Ra₅YO₆(401) surface [#12]; ML-r²SCAN; surface energy γ 0.32 J/m²
MgTiPd2Bi2 [I-42d]; ML-r²SCAN; bulk modulus B 93 GPa
ZnAlPTe [#160]; ML-GW (G0W0 from r²SCAN); predicted Eg 2.37 eV
cubic RbCl (100) grown on tetragonal HfO₂ (001); ML-r²SCAN+rVV10 (remark: this method failed a lab check); ideal work of separation 0.36 J/m²
Ni₃In [#221]; ML-r²SCAN, quasi-harmonic to first order; mean linear thermal expansion coefficient at room temperature from r2SCAN 13.4 ppm/K
Mg₂Si₅O₁₂ [#13]; ML-r²SCAN; electronic contribution to the dielectric constant 2.39
HfPd₉Ga₂ [#123], (Pd_Hf + Hf_Pd) defect complex, charge: 0; ML-r²SCAN; energy cost of swapping two nearby atoms 0.66 eV
MgCuAs₂S₆ [#15]; ML-HSE06+D3; formation energy from the elements -0.36 eV atom⁻¹
Rb4Ba2V5O16 [Cc]; ML-HSE06; electronic contribution to the dielectric constant 3.13
CaSmInI₂O₂ [#29], temperature: 300; ML-r²SCAN+rVV10; Tr(κL)/3 of the isotopically pure material at room temperature (BTE, r2SCAN functional) 1.15 W/m·K
CsCl-type NdHg (110) deposited on chalcopyrite ZnSnSb₂ (110); ML-r²SCAN+rVV10 with HSE06 band edges (remark: this method failed a lab check; 4f levels left out); Schottky barrier Φn 0.15 eV
Eu₃IrC₄(021) surface [#12]; ML-r²SCAN+rVV10; WF 2.57 eV
Y/H-terminated diamond (001) Schottky contact; ML-r²SCAN with HSE06 band edges (remark: this method failed a lab check); Schottky barrier Φn 3.64 eV
Ir [#225], dilute Se dopant; ML-r²SCAN; solution enthalpy referenced to the pure solute element 2.83 eV
Pt (001) on a fluorite-type SrF₂ (110) substrate; ML-r²SCAN+rVV10 with HSE06 band edges; Schottky barrier Φn 4.99 eV
AgScSi₂As₄ [#82]; ML-r²SCAN; formation energy from the elements -0.26 eV atom⁻¹